Machine-learning estimates, not calculations

{"formula": "Fm-3m LiI(100) on Amm2 KNbO3(100)", "xc": "estimated r2SCAN+rVV10", "work of separation per unit area [J m⁻²]": 0.26}
{"formula": "trigonal SrMg2As2(0001)/monoclinic Cu2SiS3(010) interface", "xc": "estimated r2SCAN+rVV10", "work of separation per unit area [J m⁻²]": 0.85}
{"formula": "cubic LaRu2(110)/cubic HfMo2(110) interface", "xc": "estimated r2SCAN+rVV10", "work of separation per unit area [J m⁻²]": 5.55}
{"formula": "Pa-3 PdAs2(110) on Fd-3m ZnRh2O4(110)", "xc": "estimated r2SCAN+rVV10", "remark": "this method failed a lab check: work of separation", "work of separation per unit area [J m⁻²]": 2.56}
{"formula": "cubic Ag(110)/cubic CaF2(111) interface", "xc": "estimated r2SCAN+rVV10", "remark": "this method failed a lab check: work of separation", "work of separation per unit area [J m⁻²]": 0.43}
{"formula": "hexagonal NbSe2(0001)/tetragonal WSi2(101) interface", "xc": "estimated r2SCAN+rVV10", "work of separation per unit area [J m⁻²]": 1.07}
{"formula": "orthorhombic YGe(010)/tetragonal MgSiAs2(110) interface", "xc": "estimated r2SCAN+rVV10", "remark": "this method failed a lab check: work of separation", "work of separation per unit area [J m⁻²]": 1.53}
{"formula": "cubic Ir(100)/tetragonal AlInP2(112) [zincblende (110)] interface", "xc": "estimated r2SCAN+rVV10", "remark": "this method failed a lab check: work of separation", "work of separation per unit area [J m⁻²]": 4.06}
{"formula": "cubic LaTe(100)/cubic BP(110) interface", "xc": "estimated r2SCAN+rVV10", "remark": "this method failed a lab check: work of separation", "work of separation per unit area [J m⁻²]": 1.42}
{"formula": "orthorhombic YGe3(010)/cubic SrPd2(100) interface", "xc": "estimated r2SCAN+rVV10", "work of separation per unit area [J m⁻²]": 2.92}
{"formula": "R-3m HgIn(01-12) on R-3m As(0001)", "xc": "estimated r2SCAN+rVV10", "work of separation per unit area [J m⁻²]": 0.57}
{"formula": "monoclinic CuAl(11-2)/tetragonal CuAlSe2(101) interface", "xc": "estimated r2SCAN+rVV10", "remark": "this method failed a lab check: work of separation", "work of separation per unit area [J m⁻²]": 1.33}
{"formula": "trigonal PtSe2(0001)/cubic LaRu2(111) interface", "xc": "estimated r2SCAN+rVV10", "work of separation per unit area [J m⁻²]": 1.71}
{"formula": "orthorhombic Ir2Si(001)/hexagonal HfB2(0001) interface", "xc": "estimated r2SCAN+rVV10", "work of separation per unit area [J m⁻²]": 5.67}
{"formula": "orthorhombic Na3AgO2(001)/cubic MgSe(100) interface", "xc": "estimated r2SCAN+rVV10", "work of separation per unit area [J m⁻²]": 0.48}
{"formula": "tetragonal OsAl2(101)/trigonal HfS2(0001) interface", "xc": "estimated r2SCAN+rVV10", "work of separation per unit area [J m⁻²]": 0.74}